These calculated values have been blurred a little, so none is exact.

For Taᵢ diffusion in polar orthorhombic HfO₂ (No. 29, q=+5), the approximate r2SCAN meta-GGA upper-bound migration barrier for 3D percolation is about 3.8 eV.
For a system consisting of GaAs/In0.625Al0.25Ga0.125As0.1875P0.8125 on GaAs(001), the approximate HSE06 + spin-orbit coupling conduction band offset Ec(In₀.₆₂₅Al₀.₂₅Ga₀.₁₂₅As₀.₁₈₇₅P₀.₈₁₂₅) − Ec(GaAs) is about 0.13 eV.
Using approximate HSE06 hybrid DFT, we find that the donor ionization energy (+1/0) for the Zn(Ga)-Fᵢ associate in hexagonal GaN (remark: Zn_Ga–F_i(+1) can rearrange into a lower defect; Zn_Ga–F_i can rearrange into a lower defect) is about 3.11 eV.
Result for the HgₓCd₁₋ₓS (x = 0.125)/CdₓMg₁₋ₓS (x = 0.8125) heterojunction, pseudomorphic on InP(001), approximate HSE06 + spin-orbit coupling level, conduction band offset Ec(Cd₀.₈₁₂₅Mg₀.₁₈₇₅S) − Ec(Hg₀.₁₂₅Cd₀.₈₇₅S): about 0.32 eV.
Applied to F on O's site next to a vacancy of Sn in rutile SnO2 (P42/mnm) (remark: F_O–v_Sn can rearrange into a lower defect), approximate HSE06 hybrid DFT gives the metastable (−1/−2) CTL below the CBM as 1.10 eV.
Here the migration barrier Em in the [0 1 0] direction for Mg migration by the vacancy mechanism in TiO2 (I41/amd, anatase, on Ti's site, paired with a vacancy of Ti, charge -6) (remark: The guest and the vacancy have formal charges of one sign, so they may repel, and be kept together only by the definition) is given by approximate HSE06 hybrid DFT as about 2.24 eV.
Entry for the Al₀.₇₅Ga₀.₂₅As₀.₉₃₇₅P₀.₀₆₂₅/GaAs heterojunction, pseudomorphic on GaAs(001): approximate HSE06 + spin-orbit coupling valence band offset Ev(Al₀.₇₅Ga₀.₂₅As₀.₉₃₇₅P₀.₀₆₂₅) − Ev(GaAs) = about -0.66 eV.
For the conduction band offset Ec(YNiBi) − Ec(ZnGeP₂) for YNiBi (110) [F4̄3m]/ZnGeP₂ (110) [I4̄2d], the approximate r2SCAN+rVV10 with HSE06 band edges value is -1.7 eV.
For reference, the approximate r2SCAN meta-GGA impurity segregation energy (interface minus bulk GaAs) for the copper interstitial at the interface between Al₀.₂₅Ga₀.₇₅As and the GaAs(001) substrate (0.78×10¹⁴ atoms/cm²) is about -0.11 eV.
As for the Cl(S)-Ti(Mo) associate in 2H-MoS₂ (No. 194), the lowest calculated energy vs. the NN pair (charge -1, separation 5.08 Å) with approximate r2SCAN meta-GGA comes out at about 0.31 eV.
With the approximate r2SCAN (VASP, relaxed) functional, the change in electron Schottky barrier height for Al for Si in the film (site 7, with 4 Ti, 2 Ge and 2 Si as neighbours) at a contact of amorphous Ti0.33(Si,Ge)0.67 on Si0.5Ge0.5, sample 4 works out to about 0.0 eV.
This section concerns Au with Sr in solid solution (600 K), whose Gibbs free energy of grain boundary segregation in approximate r2SCAN meta-GGA is about -1.09 eV.
The approximate PBE0 number for the (+1/0) CTL above the VBM of the Mg(Hf)-Sn(Hf) associate in monoclinic HfO₂ (remark: the host may rearrange around Mg_Hf–Sn_Hf(+1); a lower state of Mg_Hf–Sn_Hf(+1) may be missing) is 1.41 eV.
Within the approximate r2SCAN meta-GGA approximation, the (0/−2) CTL above the VBM for the B(Al)-B(Al) associate in wurtzite AlN (remark: some electrons of B_Al–B_Al(-2) may be the host's own) takes the value about 4.74 eV.
